Sc7V8TcO32 (C2, no. 5) / ML-DFT (r2SCAN) / formation energy: -3.0 eV/atom
Fd-3m ZrMo2(110) on R-3m Sb2Te3(0001) / ML-r2SCAN+rVV10 with HSE06 band edges (remark: this method failed a lab check) / electron barrier: 0.0 eV
Lu3SeS2 (P-3m1, no. 164) / ML-DFT (r2SCAN) / predicted band gap: 0.0 eV
amorphous GaGeS (atomic ratio Ga:Ge:S = 13:22:65) / ML-hybrid DFT (HSE06) (remark: a learned potential made the glass) / predicted gap without tail states: 2.8 eV